* Ag1 Au1 Co2 (No. 123): ML-r2SCAN ω_p 6.25 eV
* trigonal SrZn2As2 (10-11) covered by rock-salt HoAs (100): ML-r2SCAN+rVV10 with HSE06 band edges (remark: this method failed a lab check; 4f levels left out) φ_Bn 0.93 eV
* two-layer Hf2HTe2: ML-r2SCAN+rVV10 (remark: this method failed a lab check) W_sep 0.361 J/m2
* Cs3KHf2O6 (Ama2): ML-HSE06 high-frequency relative permittivity 3.01
* amorphous Hf0.7Ta0.3O2.15 on GaSb: ML-r2SCAN with hybrid band edges (remark: a learned potential made the glass; this method failed a lab check) electron tunneling barrier 1.92 eV
* F8 Fr3 Te1 (No. 121): ML-r2SCAN high-frequency relative permittivity 2.54
* Bi7 La1 O12 (No. 15), vacant oxygen site (Va(O)): ML-r2SCAN with HSE06 band edges (remark: further charges may be stable) acceptor ionization energy (0/-) 2.92 eV
* Ga6 Mg5 Nd4 O22 (No. 51): ML-HSE06 high-frequency relative permittivity 3.86
* tetragonal SnO2 (100) covered by orthorhombic Pd2B (010): ML-r2SCAN+rVV10 with HSE06 band edges (remark: this method failed a lab check) φ_Bn -0.28 eV
* In2 Ni5 O10 Zr1(120) surface (No. 26): ML-r2SCAN valence band maximum below the vacuum level 4.58 eV
* Cu1 P1 Zr2 (No. 38): ML-r2SCAN ω_p 3.86 eV
* Ga6 Se1 (No. 164): ML-r2SCAN B_0 52 GPa
* Cd2 Cs2 Te3 (No. 87): ML-r2SCAN+rVV10 average electron effective mass 0.236 mₑ
* Dy1 K1 Sr2 Te4 (No. 65), neutral vacant tellurium site (Va(Te)), Te-rich growth conditions: ML-r2SCAN+rVV10 defect formation energy 4.56 eV
* B1 O4 Sr1 V1 (No. 91): ML-HSE06 predicted energy gap 2.88 eV
* RhPd3Si2 (P-62m), (10-10) surface: ML-r2SCAN work function Φ 4.68 eV